Neural-network predictions for materials that may not exist (not simulated directly).

[ML-r²SCAN] Li₃Ca₉Dy₃BiO₁₆ (#166): hole mass = 3.5 m_e
[ML-r²SCAN] Na2MoF7 (C2/c): hole mass = 28.7 m_e
[ML-r2SCAN+rVV10] C₈H₁₄ClNO (#4): hole mass = 9.3 m_e
[ML-r2SCAN+U+rVV10] BaCoF₄ (#88): hole mass = 32.1 m_e
[ML-r²SCAN] InNb₃O₈ (#11): hole mass = 2.81 m_e
[ML-r2SCAN+rVV10] Eu₂Te₂AsBr₂Cl (#4): hole mass = 18.5 m_e
[ML-r²SCAN] La3NpO7 (Cmcm): hole mass = 11.7 m_e
[ML-r2SCAN+rVV10] Si₂O₃Cl₂ (#148): hole mass = 7.9 m_e
[ML-r2SCAN+U] AlGaFe₃Si₃O₁₂ (#9): hole mass = 36 m_e
[ML-r2SCAN+rVV10] K₅LiIn₂NHS₅ (#2): hole mass = 9.3 m_e
[ML-r2SCAN+rVV10] C12H12CaF2O8 (P21/c): hole mass = 15.2 m_e
[ML-r²SCAN] YSc₃Mo₄N₁₂ (#160): hole mass = 1.43 m_e
[ML-r2SCAN+rVV10] CuIrSiS₄ (#4): hole mass = 1.31 m_e
[ML-r2SCAN+rVV10] P₂H₁₀Cl₂As₂Pt (#128): hole mass = 1.04 m_e
[ML-r²SCAN] FrGa(SeO₄)₂ (#12): hole mass = 3.5 m_e
[ML-r2SCAN+rVV10] C16Cl17BrN2O4 (P-1): hole mass = 9.5 m_e
[ML-r²SCAN] K₂Pd₃Te₈ (#12): hole mass = 0.93 m_e
[ML-r2SCAN+U] CaBaNiF6 (P-31c): hole mass = 30.2 m_e
[ML-r²SCAN] La₂NdSiO₆ (#62): hole mass = 3.4 m_e
[ML-r²SCAN] Sr₄HfGe₃O₁₂ (#229): hole mass = 2.04 m_e
[ML-r2SCAN+rVV10] CaSn2F6·5H2O (C2/c): hole mass = 8.2 m_e
[ML-r2SCAN+rVV10] ordered YbBr₁.₅Cl₁.₅ (#143): hole mass = 3.7 m_e
[ML-r²SCAN] AsSCl (#8): hole mass = 1.29 m_e
[ML-r²SCAN] CsLiRhNF₉ (#15): hole mass = 26.9 m_e